# Approximate values from a learned model for known or invented materials

We ran ML-DFT-r2SCAN on a neutral S vacancy in FrGeTaS5 [P-1] (S-rich) and found that its defect formation energy is 0.9 eV.

When neutral Vac_Rh in RhIrTeO6 [P-31c, trigonal] (μ_Rh at the Rh-rich limit) is calculated with ML-DFT-r2SCAN, the defect formation energy is 1.5 eV.

When neutral Vac_Cr in NbCrO4 [I41md, tetragonal] (μ_Cr at the Cr-rich limit) is calculated with ML-r2SCAN+U, the defect formation energy is 8.2 eV.

We ran ML-DFT-r2SCAN on neutral Vac_S in La3AgGeS7 [P63, hexagonal] (μ_S at the S-rich limit) and found that its defect formation energy is 1.9 eV.

When a neutral Rh vacancy in RaRhAl4 [Pmma] (Rh-rich) is calculated with ML-DFT-r2SCAN, the defect formation energy is 3.4 eV.

We ran ML-DFT-r2SCAN on neutral Vac_Ir in IrRh2 [P-3m1, trigonal] (μ_Ir at the Ir-rich limit) and found that its defect formation energy is 1.7 eV.

When neutral Vac_N in La3N2Se [P-3m1, trigonal] (μ_N at the N-rich limit) is calculated with ML-DFT-r2SCAN, the defect formation energy is 3.7 eV.

When neutral Vac_Ni in NiOs4Rh6Au [Pmmn, orthorhombic] (μ_Ni at the Ni-rich limit) is calculated with ML-DFT-r2SCAN, the defect formation energy is 1.5 eV.

When neutral Vac_S in CuGaTeS [Cc, monoclinic] (μ_S at the S-rich limit) is calculated with ML-DFT-r2SCAN, the defect formation energy is 2.8 eV.

When neutral Vac_B in SmZrB2 [Pnma, orthorhombic] (μ_B at the B-rich limit) is calculated with ML-DFT-r2SCAN, the defect formation energy is 2.0 eV.

We ran ML-r2SCAN+rVV10 on a neutral Se vacancy in Cd4TeSe3 [P-43m] (Se-rich) and found that its defect formation energy is 3.0 eV.

When a neutral O vacancy in Fe2Ta3O10 [P21/c] (O-rich) is calculated with ML-DFT-r2SCAN, the defect formation energy is 4.5 eV.

When neutral Vac_Te in AlGeTe [R-3m, rhombohedral] (μ_Te at the Te-rich limit) is calculated with ML-r2SCAN+D4, the defect formation energy is 3.2 eV.

When neutral Vac_Ge in Li14Gd2Np2Ge2O19 [Cc, monoclinic] (μ_Ge at the Ge-rich limit) is calculated with ML-DFT-r2SCAN, the defect formation energy is 5.5 eV.

When neutral Vac_Hf in Hf4TaN4 [I4/m, tetragonal] (μ_Hf at the Hf-rich limit) is calculated with ML-DFT-r2SCAN, the defect formation energy is 3.4 eV.

When neutral Vac_O in strontium chromite [Pm-3m, cubic] (μ_O at the O-rich limit) is calculated with ML-DFT-r2SCAN, the defect formation energy is 2.3 eV.